Rough figures, taken from calculations and perturbed at random.

Checked the approximate r²SCAN+rVV10 with HSE06 band edges valence band lineup (film measured from the substrate) for Mg3Nb6O11(0001) (P-3m1) with a MoTe2(0001) (P63/mmc) overlayer and got about -0.2 eV.
The approximate HSE06 number for the complex binding energy (E_F at midgap, energy cost of separating the pair) of a complex of substitutional nitrogen on the arsenic site and substitutional indium on the gallium site in zinc-blende GaAs is about 0.45 eV.
The approximate r²SCAN+rVV10 with HSE06 band edges value of the valence band lineup (film measured from the substrate) for Cu3TaSe4(100) (P-43m) with a SrN2O6(100) (Pa-3) overlayer is about -4.94 eV.
This section concerns phosphorus substituted for nitrogen at the interface of Al0.25Ga0.75N grown on GaN(0001) (0.71×10¹⁴ per cm²), whose change in band lineup (Al0.25Ga0.75N minus GaN) in approximate r²SCAN is about 0.0 eV.
The approximate r²SCAN (0/1+) donor level above the valence band for a complex of substitutional chlorine on the sulfur site and substitutional chlorine on the sulfur site in 2H-WS2 is about 0.59 eV.
The value we adopt for the approximate r²SCAN energy for Si-site substitution in the second Si0.5Ge0.5 atomic layer with respect to the main interfacial site of Zn substituting for Ge or Si at the Si0.5Ge0.5/Si(001) heterointerface (1.69×10¹⁴ per cm²) (remark: the alloy is an ordered stand-in) is -0.01 eV.
With exchange and correlation described by approximate r²SCAN+rVV10, the work of interfacial separation for Ba4Sb2O(001) (I4/mmm) on top of Tm2O2S(01-11) (P-3m1) is 0.13 J m-2.
Turning to the interface of Si on Si0.75Ge0.25(001) (remark: the alloy is an ordered stand-in), the approximate r²SCAN conduction band lineup (Si measured from Si0.75Ge0.25) amounts to -0.1 eV.
If approximate HSE06 is used for In on Ga's site next to S on O's site in beta-Ga2O3 (C2/m), the resulting complex binding energy (neutral pair from neutral constituents, energy cost of separating the pair) is about 0.0 eV.
In this work, the highest transition state energy for dopant hopping for V(Ni)-mediated Ru(Ni) diffusion in fcc Ni at the approximate r²SCAN level is about 1.4 eV.
